# ML estimates for possibly hypothetical materials (not calculations)

Formula & Theory & Remark & Unrelaxed work of adhesion [J m-2] \\
\hline
Ta3Pd on amorphous Al2O3 & ML-r2SCAN & a learned potential made the glass & 2.4 \\
W3Ni on amorphous Al2O3 & ML-r2SCAN & a learned potential made the glass & 2.2 \\